compound; space group; case; theory; remark; result
Ga₂Ag₁₀Ca; Fmmm; -; ML-r2SCAN; without LO-TO splitting; highest optical phonon frequency at Γ 218 1/cm
NiMg₂O₄; Imma; T/K = 300; ML-r²SCAN+U; -; κL (isotopically pure) 32.4 W/mK
indium-germanium-selenium glass (16 at.% In, 32 at.% Ge and 52 at.% Se); -; -; ML-r²SCAN with HSE06's shift; "a learned potential made the glass; this method failed a lab check"; predicted Tauc-plot optical bandgap 0.77 eV
Gd2ZrO5; Pnma; (001) surface; ML-RPBE; -; E_ads of OOH (RPBE) 4.08 eV
amorphous W27Zr27Y25Sr21 oxide; -; -; ML-r²SCAN+rVV10; a learned potential made the glass; E-modulus 77 GPa
Si₂₈.₆Ca₈.₇Y₄.₂O₃₁N₂₇.₅ glass; -; -; ML-r²SCAN+rVV10; a learned potential made the glass; density 3.11 g/cm3
In₂HfTb₂Te₇S; Cm; -; ML-r²SCAN+rVV10; 4f levels left out; predicted electronic band gap 0.64 eV
amorphous Al41Ti36Hf23 oxide; -; -; ML-r²SCAN+rVV10; a learned potential made the glass; density 5.19 g/cm3
Sr2SnO4; Cmce; V on Sn's site, in the growth that favours it most; ML-r²SCAN with HSE06 band edges; further charges may be stable; formation energy with the Fermi level at midgap 0.04 eV
GaHg2InSe4; P4mm; interstitial H; an ML model of the study of a defect (r²SCAN+rVV10, against HSE06's band edges); further charges may be stable; E_f(defect) at EF = (EV + EC)/2 for the most favorable chemical potentials 1.02 eV
Sn₂Cu₇NbGe₂Te₅Se₇; P1̄; B(Sn); ML-r²SCAN with HSE06 band edges; further charges may be stable; acceptor level (-/0) above Ev 0.15 eV
PbCaGeO₄; P2₁2₁2₁; -; ML-r2SCAN; without LO-TO splitting; highest optical phonon frequency at Γ 785 1/cm
Ta₂Ca₄O₉; P2₁/c; Co(Ta); ML-r²SCAN with HSE06 band edges; further charges may be stable; donor level (0/+) above Ev 1.23 eV
PtSi on 4H-SiC(0001); -; -; ML-r²SCAN with HSE06 band edges; this method failed a lab check; n-type SBH 1.83 eV
In₂Cd₂Te₅(001); C2; -; ML-r2SCAN; -; adsorption energy E_ads of F at the r2SCAN level 0.37 eV
C16H18N2O; P-1; (011) surface; ML-r²SCAN+rVV10; -; ionization potential (IP) 5.09 eV